Calculated results with some random noise added

{"formula": "silicon", "case": "point defect Ni_i", "xc": "approximate HSE06", "remark": "at or just beyond a band edge in HSE06", "(0/1+) charge transition level above the VBM [eV]": 0.15}
{"formula": "alpha-aluminum oxide", "sg": "#167", "case": "C_O–H_i pair", "xc": "approximate HSE06", "association energy (neutral defects, positive if bound) [eV]": 5.59}